At the ML-r2SCAN level, tetragonal Zr2SiSn2SbRh6 (I4mm, no. 107) shows a tensile modulus of 166 GPa.